None of the values below was calculated or measured; each is a machine-learned estimate of what the named method would yield. Some random noise has been added.

Next is the Rh(111)/CoSi(001) interface after the addition of 1.4e15 oxygen atoms per square centimetre (remark: not checked against measurements), where surrogate DFT (r2SCAN) puts the relaxed work of separation (impurity left on the energetically preferred surface) at 1.0 J/m2.
For a system consisting of the Mo(110)/Co-terminated CoSi(111) interface after the addition of 2.0 atoms of nitrogen per square nanometre (remark: not checked against measurements), the surrogate DFT (r2SCAN) film-substrate work of separation (including relaxation, with the impurity remaining on the surface where it is more stable) is 3.2 J/m2.
The value we adopt for the surrogate hybrid DFT (HSE06) binding energy (positive if bound) for neutral defects of a Sr–Mn defect pair (Sr(La)–Mn(i)) in rhombohedral LaAlO3 is 3.8 eV.
At the surrogate hybrid DFT (HSE06) level, the cluster binding energy (isolated neutral vacancy and dopants minus the neutral cluster) for a dopant-vacancy complex of composition AsZn3V in diamond-cubic Ge (Fd-3m) is 4.7 eV.
For the Sb_Ge substitutional defect at the boundary between Ge(111) and a film of CoSi (FeSi type) (remark: an idealized interface), we find the surrogate DFT (r2SCAN) segregation energy (energy change on moving the dopant from inside the semiconductor to its most stable interface site) to be about -0.97 eV.
This section concerns Ge-site Be next to Ge-site Sc (Be_Ge–Sc_Ge) in zinc-blende SiGe (modeled as an ordered alloy), whose pair binding energy (neutral pair from neutral constituents, energy cost of separating the pair) in surrogate hybrid DFT (HSE06) is about 0.74 eV.
In the case of CaF2(110) covered first with sulfur impurities at 1.0e15 cm⁻² and then with La(111) (remark: not checked against measurements), the work of separation from surrogate DFT (r2SCAN) is about 1.0 J/m2.
Property: binding energy Eb for neutral pair from neutral constituents (energy released on pairing); system: Cd substituting for Ge neighboring an interstitial S atom in zinc blende Si0.5Ge0.5 (chemically ordered alloy); surrogate hybrid DFT (HSE06) value: 1.3 eV.
Method: surrogate DFT (r2SCAN); property: bulk-to-interface segregation energy; structure: one carbon atom in place of a host Si atom at the interface of IrO2 on Si(111) (remark: an idealized interface); value: -1.8 eV.
As for SrO-terminated SrTiO3(001) coated with Nb(110), with manganese at 0.95 monolayer coverage at the boundary (remark: this method failed a lab check: a work of adhesion's change between two substrates), the work of separation (relaxed separated slabs minus the joined interface, per unit area, with the impurity on its preferred side) with surrogate r2SCAN+rVV10 comes out at 1.90 J/m2.
The value we adopt for the surrogate hybrid DFT (HSE06) binding energy (> 0 is attractive) for neutral pair from neutral constituents of interstitial H next to interstitial O in rhombohedral LaAlO3 (R-3c) is 3.2 eV.
The table lists the surrogate DFT (r2SCAN) segregation energy (negative when the best interface site is more stable than a site inside the semiconductor) for a substitutional bismuth atom located at the Si(001)/a-Si0.9Ge0.1O2 boundary (remark: an idealized interface; a learned potential made the glass) as -0.6 eV.
The table lists the surrogate DFT (r2SCAN) dopant segregation energy (positive if the dopant prefers the semiconductor interior to every interface site) for the Cr/Ge(001) interface with an extra chromium atom between lattice sites (remark: an idealized interface) as about -4.4 eV.
Turning to the TiN(001)/WC-terminated W2C(110) junction incorporating chromium at a coverage of 1/2 ML (remark: not checked against measurements), the surrogate DFT (r2SCAN) work of separation after relaxation amounts to 2.4 J/m2.
With exchange and correlation described by surrogate r2SCAN+rVV10, the relaxed work of adhesion for VC(001) coated with RuAl(110), with fluorine at 0.25 monolayer coverage at the boundary (remark: this method has passed no lab check, and failed one on pairs that react) is 1.3 J/m2.
Modelling the Au(111)-on-KCl(001) interface carrying a sheet density of 6.0e14 oxygen atoms per cm² (remark: not checked against measurements) with surrogate DFT (r2SCAN), one finds that the relaxed interfacial work of separation is 0.0 J/m2.
Surrogate hybrid DFT (HSE06) predicts the binding energy (positive if they attract) (between neutral defects) for F on O's site next to Si on O's site in alpha-SnO (P4/nmm) to be 0.39 eV.
